A fitted model's guesses (not calculations)

FeN32Pr16Pt15 [No. 87], neutral nitrogen vacancy, N-rich chemical potentials | ML-r2SCAN meta-GGA | E_f -0.03 eV
Ag4NiS7Si2 [No. 1], neutral silicon vacancy, Si-rich chemical potentials | ML-r2SCAN meta-GGA | E_f 3.72 eV
Cu13Mg2 [No. 2], neutral magnesium vacancy, Mg-rich chemical potentials | ML-r2SCAN meta-GGA | E_f 1.62 eV
Zr3Ru4Si12 [Cmce], neutral Ru vacancy, Ru-rich | ML-r2SCAN meta-GGA | E_f 3.23 eV
Hf2Te [No. 129], neutral hafnium vacancy, Hf-rich chemical potentials | ML-GGA-PBEsol | E_f 1.86 eV
ZnS (zinc sulfide) [No. 225], neutral sulfur vacancy, S-rich chemical potentials | ML-r2SCAN meta-GGA | E_f 2.28 eV
Ti2FeMg3 [P4/mmm], neutral Fe vacancy, Fe-rich | ML-r2SCAN meta-GGA | E_f 0.93 eV
Y2Bi2As2Se3 [P-3m1], neutral Se vacancy, Se-rich | ML-r²SCANh | E_f 2.96 eV
Nb3AgGa3Pt2 [P-62m], neutral Ag vacancy, Ag-rich | ML-r2SCAN meta-GGA | E_f 0.63 eV
AsB6Cr4 [No. 65], neutral chromium vacancy, Cr-rich chemical potentials | ML-r2SCAN meta-GGA | E_f 1.57 eV
F6Fr2RbRu [No. 225], neutral francium vacancy, Fr-rich chemical potentials | ML-r2SCAN meta-GGA | E_f 3.50 eV
V4Ni2P3 [Amm2], neutral Ni vacancy, Ni-rich | ML-r2SCAN meta-GGA | E_f 1.03 eV
ZnCdSe2 [Pmn21], neutral Zn vacancy, Zn-rich | ML-r²SCAN+rVV10 | E_f 3.62 eV
AgCaKO12Ta4 [No. 62], neutral calcium vacancy, Ca-rich chemical potentials | ML-r2SCAN meta-GGA | E_f 9.20 eV
AuBaPd [No. 63], neutral gold vacancy, Au-rich chemical potentials | ML-r2SCAN meta-GGA | E_f 1.19 eV
PtZr2 [No. 139], neutral platinum vacancy, Pt-rich chemical potentials | ML-r2SCAN meta-GGA | E_f 2.84 eV